Estimated by a model fitted to DFT

Calculations on diffusion of interstitial vanadium in monoclinic zirconia in P21/c, No. 14 (+5 charge state) with estimated r²SCAN yield a migration barrier of 2.01 eV.
With surrogate HSE06, we obtain for diffusion of C-site Al via C vacancies in diamond-cubic carbon in Fd-3m, No. 227 (neutral) a migration barrier of 8.17 eV.
Calculations on diffusion of interstitial Mo in θ-alumina in C2/m, No. 12 (neutral) with estimated r²SCAN yield a migration barrier of 0.59 eV.
Calculations on diffusion of As-site C via As vacancies in zincblende gallium arsenide in F-43m, No. 216 (-2 charge state) with ML-HSE06 yield a migration barrier of 2.53 eV.
Calculations on Mn migration by the interstitial mechanism in LiTaO3 in R3c (rhombohedral, charge +1) with ML-estimated r²SCAN yield a migration barrier of 1.27 eV.
With ML-predicted r²SCAN, we obtain for N migration by the interstitial mechanism in ZrSiO4 in I41/amd (zircon-type, charge +1) a migration barrier of 1.76 eV.
With ML-estimated HSE06, we obtain for C migration by the vacancy mechanism in InP in F-43m (zinc-blende, on P's site, paired with a vacancy of P, charge +2) a migration barrier of 2.14 eV.
With ML-predicted r²SCAN, we obtain for P migration by the interstitial mechanism in HfO2 in Pca21 (polar orthorhombic, charge +3) a migration barrier of 1.82 eV.
With ML-r²SCAN, we obtain for diffusion of Se-site C via Se vacancies in zincblende zinc selenide in F-43m, No. 216 (neutral) a migration barrier of 1.96 eV.
With estimated r²SCAN, we obtain for diffusion of interstitial Ar in bixbyite yttrium oxide in Ia-3, No. 206 (neutral) a migration barrier of 1.26 eV.
With ML-estimated r²SCAN, we obtain for diffusion of interstitial W in garnet YAG in Ia-3d, No. 230 (+1 charge state) a migration barrier of 1.2 eV.
With ML-predicted r²SCAN, we obtain for diffusion of N-site Zn via N vacancies in WC-type tantalum nitride in P-6m2, No. 187 a migration barrier of 4.74 eV.
With surrogate HSE06, we obtain for O migration by the vacancy mechanism in SiC in P63mc (4H, on Si's site, paired with a vacancy of Si, charge +1) a migration barrier of 7.55 eV.
With ML-estimated r²SCAN, we obtain for Cu migration by the interstitial mechanism in YF3 in Pnma (orthorhombic, charge +1) a migration barrier of 1.08 eV.
With ML-estimated r²SCAN, we obtain for diffusion of Ti-site Sn via Ti vacancies in rocksalt titanium carbide in Fm-3m, No. 225 a migration barrier of 5.31 eV.
With ML-r²SCAN, we obtain for diffusion of interstitial Co in rocksalt magnesium oxide in Fm-3m, No. 225 (+3 charge state) a migration barrier of 0.84 eV.
Calculations on diffusion of interstitial Pd in β-gallium oxide in C2/m, No. 12 (+2 charge state) with ML-estimated r²SCAN yield a migration barrier of 0.78 eV.
With ML-estimated HSE06, we obtain for diffusion of In-site Sb via In vacancies in bixbyite indium oxide in Ia-3, No. 206 (-1 charge state) a migration barrier of 2.5 eV.
Calculations on diffusion of interstitial Cl in rutile titanium dioxide in P42/mnm, No. 136 (+3 charge state) with surrogate HSE06 yield a migration barrier of 1.25 eV.
With ML-estimated HSE06, we obtain for Mo migration by the interstitial mechanism in ZnS in F-43m (zinc-blende, charge +4) a migration barrier of 1.58 eV.
With surrogate HSE06, we obtain for Ar migration by the interstitial mechanism in CdTe in F-43m (zinc-blende, charge 0) a migration barrier of 0.79 eV.
Calculations on diffusion of interstitial W in zincblende zinc telluride in F-43m, No. 216 (neutral) with ML-predicted r²SCAN yield a migration barrier of 1.1 eV.
Calculations on diffusion of interstitial Mo in bulk 2H-tungsten diselenide in P63/mmc, No. 194 (neutral) with surrogate r²SCAN yield a migration barrier of 1.48 eV.
Calculations on diffusion of interstitial S in zincblende aluminum arsenide in F-43m, No. 216 (-2 charge state) with ML-HSE06 yield a migration barrier of 1.44 eV.